# Output of a DFT surrogate for materials that may not exist

InAs0.125P0.875/ZnS0.4375Te0.5625 on InP(110) | ML-HSE06 with spin–orbit coupling (remark: this method failed a lab check) | VBO (InAs0.125P0.875 relative to ZnS0.4375Te0.5625): 0.02 eV
MgSe–In0.375Al0.625As0.6875P0.3125 heterointerface on Zn0.4375Cd0.5625Se(110) | ML-HSE06 with spin–orbit coupling (remark: this method failed a lab check) | VBO (MgSe relative to In0.375Al0.625As0.6875P0.3125): -1.67 eV
Si1−xGex (x = 0.71875)–Si1−xGex (x = 0.59375) heterointerface on Ge(110) | ML-HSE06 with spin–orbit coupling (remark: this method failed a lab check) | VBO (Si0.28125Ge0.71875 relative to Si0.40625Ge0.59375): 0.08 eV
AlxGa1−xN (x = 0.4375)–InxAl1−xN (x = 0.25) heterointerface on AlN(10−10) | ML-HSE06 with spin–orbit coupling (remark: this method failed a lab check) | VBO (Al0.4375Ga0.5625N relative to In0.25Al0.75N): -0.21 eV
In0.125Al0.3125Ga0.5625P–Si0.46875Ge0.40625Sn0.125 heterointerface on GaAs(110) | ML-HSE06 with spin–orbit coupling (remark: this method failed a lab check) | VBO (In0.125Al0.3125Ga0.5625P relative to Si0.46875Ge0.40625Sn0.125): -0.94 eV
InxAl1−xAs (x = 0.1875)–Si1−xGex (x = 0.625) heterointerface on InP(001) | ML-HSE06 with spin–orbit coupling (remark: this method failed a lab check) | VBO (In0.1875Al0.8125As relative to Si0.375Ge0.625): -0.80 eV
In0.625Al0.375As0.3125P0.6875/Hg0.125Zn0.875S on Zn0.9375Mg0.0625S(110) | ML-HSE06 with spin–orbit coupling (remark: this method failed a lab check) | VBO (In0.625Al0.375As0.3125P0.6875 relative to Hg0.125Zn0.875S): 1.29 eV
MgSe–Al0.75Ga0.25As0.75P0.25 heterointerface on GaAs(001) | ML-HSE06 with spin–orbit coupling (remark: this method failed a lab check) | VBO (MgSe relative to Al0.75Ga0.25As0.75P0.25): -1.42 eV
Zn0.5625Cd0.4375Se/Hg0.3125Mg0.6875S0.9375Te0.0625 on Si0.125Ge0.875(110) | ML-HSE06 with spin–orbit coupling (remark: this method failed a lab check) | VBO (Zn0.5625Cd0.4375Se relative to Hg0.3125Mg0.6875S0.9375Te0.0625): 0.55 eV
Ge1−xSnx (x = 0.03125)–GaAs1−xPx (x = 0.125) heterointerface on GaAs(001) | ML-HSE06 with spin–orbit coupling (remark: this method failed a lab check) | VBO (Ge0.96875Sn0.03125 relative to GaAs0.875P0.125): 0.68 eV
CdxMg1−xSe (x = 0.125)–In0.375Al0.625As0.9375P0.0625 heterointerface on InP(001) | ML-HSE06 with spin–orbit coupling (remark: this method failed a lab check) | VBO (Cd0.125Mg0.875Se relative to In0.375Al0.625As0.9375P0.0625): -1.41 eV
Hg0.625Mg0.375S0.8125Se0.1875–In0.3125Al0.25Ga0.4375As0.75Sb0.25 heterointerface on In0.9375Ga0.0625P(110) | ML-HSE06 with spin–orbit coupling (remark: this method failed a lab check) | VBO (Hg0.625Mg0.375S0.8125Se0.1875 relative to In0.3125Al0.25Ga0.4375As0.75Sb0.25): -1.21 eV
Al0.8125Ga0.1875P/GaP on Al0.8125Ga0.1875P(110) | ML-HSE06 with spin–orbit coupling (remark: this method failed a lab check) | VBO (Al0.8125Ga0.1875P relative to GaP): -0.50 eV
Ge–AlxGa1−xAs (x = 0.1875) heterointerface on Ge(110) | ML-HSE06 with spin–orbit coupling (remark: this method failed a lab check) | VBO (Ge relative to Al0.1875Ga0.8125As): 0.72 eV
Al0.25Ga0.75As/GaAs on GaAs(110) | ML-HSE06 with spin–orbit coupling (remark: this method failed a lab check) | VBO (Al0.25Ga0.75As relative to GaAs): -0.14 eV
InP–Zn0.8125Cd0.1875Se0.5625Te0.4375 heterointerface on GaAs(001) | ML-HSE06 with spin–orbit coupling (remark: this method failed a lab check) | VBO (InP relative to Zn0.8125Cd0.1875Se0.5625Te0.4375): -0.15 eV
In0.375Ga0.625As0.8125Sb0.1875/Zn0.5625Mg0.4375Se on InP(001) | ML-HSE06 with spin–orbit coupling (remark: this method failed a lab check) | VBO (In0.375Ga0.625As0.8125Sb0.1875 relative to Zn0.5625Mg0.4375Se): 1.45 eV
In0.1875Al0.8125As0.375Sb0.625–Al0.875Ga0.125As0.5Sb0.5 heterointerface on In0.6875Ga0.3125As(001) | ML-HSE06 with spin–orbit coupling (remark: this method failed a lab check) | VBO (In0.1875Al0.8125As0.375Sb0.625 relative to Al0.875Ga0.125As0.5Sb0.5): 0.20 eV
Al0.0625Ga0.9375As0.1875Sb0.8125–InxGa1−xSb (x = 0.125) heterointerface on GaSb(001) | ML-HSE06 with spin–orbit coupling (remark: this method failed a lab check) | VBO (Al0.0625Ga0.9375As0.1875Sb0.8125 relative to In0.125Ga0.875Sb): -0.09 eV
GaAs1−xSbx (x = 0.25)–GaAs1−xSbx (x = 0.125) heterointerface on InAs(110) | ML-HSE06 with spin–orbit coupling (remark: this method failed a lab check) | VBO (GaAs0.75Sb0.25 relative to GaAs0.875Sb0.125): 0.04 eV
InxGa1−xAs (x = 0.5)–InAs heterointerface on GaSb(110) | ML-HSE06 with spin–orbit coupling (remark: this method failed a lab check) | VBO (In0.5Ga0.5As relative to InAs): 0.13 eV
InP1−xSbx (x = 0.625)–In0.4375Ga0.5625As0.75P0.25 heterointerface on In0.75Al0.25Sb(001) | ML-HSE06 with spin–orbit coupling (remark: this method failed a lab check) | VBO (InP0.375Sb0.625 relative to In0.4375Ga0.5625As0.75P0.25): -0.05 eV
Zn0.1875Cd0.125Mg0.6875Se/Zn0.375Cd0.625S0.9375Se0.0625 on InP(110) | ML-HSE06 with spin–orbit coupling (remark: this method failed a lab check) | VBO (Zn0.1875Cd0.125Mg0.6875Se relative to Zn0.375Cd0.625S0.9375Se0.0625): -0.14 eV
In0.5Al0.125Ga0.375As–InxAl1−xP (x = 0.625) heterointerface on GaAs0.75Sb0.25(001) | ML-HSE06 with spin–orbit coupling (remark: this method failed a lab check) | VBO (In0.5Al0.125Ga0.375As relative to In0.625Al0.375P): 0.64 eV